# Properties predicted by machine learning (not calculations)

Calculations on a lead fluoride (110) [Fm-3m]/AlGaAs2(100) [P-4m2] [zincblende (110)] stack, coincidence cell 4 with ML-r2SCAN+rVV10 with HSE06 band edges yield a valence band lineup (PbF2 measured from AlGaAs2) of -3.4 eV.
Calculations on a zirconia(111) [Fm-3m]/lanthanum yttrium oxide (001) [Pnma] stack with ML-r2SCAN+rVV10 with HSE06 band edges yield a valence band lineup (ZrO2 measured from LaYO3) of -0.2 eV.
With ML-r2SCAN+rVV10 with HSE06 band edges, we obtain for Fmmm Rb2P3(111) on F-43m ZnSe(110) a valence band lineup (Rb2P3 measured from ZnSe) of 1.7 eV.
Calculations on a magnesium germanium nitride (100) [Pna2_1]/silicon carbide (110) [F-43m] stack with ML-r2SCAN+rVV10 with HSE06 band edges yield a valence band lineup (MgGeN2 measured from SiC) of -0.9 eV.
With ML-r2SCAN+rVV10 with HSE06 band edges, we obtain for a lithium niobite (0001) [P6_3/mmc]/strontium oxide (100) [Fm-3m] stack a valence band lineup (LiNbO2 measured from SrO) of 2.6 eV.
Calculations on a scandium borate (10-14) [R-3c]/cadmium cyanamide (01-12) [R-3m] stack with ML-r2SCAN+rVV10 with HSE06 band edges yield a valence band lineup (ScBO3 measured from CdCN2) of -1.9 eV.
Calculations on a hafnium oxide (100) [Pca2_1]/barium oxide (100) [Fm-3m] stack with ML-r2SCAN+rVV10 with HSE06 band edges yield a valence band lineup (HfO2 measured from BaO) of -1.6 eV.
Calculations on a titanium dioxide (101) [I4_1/amd]/potassium tetrachloroplatinate (001) [P4/mmm] stack with ML-r2SCAN+rVV10 with HSE06 band edges yield a valence band lineup (TiO2 measured from K2PtCl4) of -2.8 eV.
With ML-r2SCAN+rVV10 with HSE06 band edges, we obtain for a rubidium fluoride (100) [Fm-3m]/barium hexafluorostannate (01-12) [R-3] stack a valence band lineup (RbF measured from BaSnF6) of 2.5 eV.
Calculations on Fm-3m Ar(110) on R-3c LaAlO3(01-12) with ML-r2SCAN+rVV10 with HSE06 band edges yield a valence band lineup (Ar measured from LaAlO3) of -5.4 eV.
Calculations on a potassium magnesium fluoride (110) [Pm-3m]/RuIn3(101) [P4_2/mnm] stack with ML-r2SCAN+rVV10 with HSE06 band edges yield a valence band lineup (KMgF3 measured from RuIn3) of -6.6 eV.
Calculations on a ZrCoBi(110) [F-43m]/sodium bromide (100) [Fm-3m] stack with ML-r2SCAN+rVV10 with HSE06 band edges yield a valence band lineup (ZrCoBi measured from NaBr) of 3.9 eV.
Calculations on a silicon disulfide (010) [Ibam]/scandium(III) sulfide (001) [Fddd] stack with ML-r2SCAN+rVV10 with HSE06 band edges yield a valence band lineup (SiS2 measured from Sc2S3) of -1.5 eV.
Calculations on a sodium lutetium sulfide (0001) [R-3m]/yttrium fluoride (101) [Pnma] stack with ML-r2SCAN+rVV10 with HSE06 band edges yield a valence band lineup (NaLuS2 measured from YF3) of 5.9 eV.
Calculations on P4/nmm WO3(001) on P3121 Te(10-10) with ML-r2SCAN+rVV10 with HSE06 band edges yield a valence band lineup (WO3 measured from Te) of -2.5 eV.
With ML-r2SCAN+rVV10 with HSE06 band edges, we obtain for a cesium hexafluorogermanate (111) [Fm-3m]/AsS2(111) [C2/c] stack a valence band lineup (Cs2GeF6 measured from AsS2) of -4.1 eV.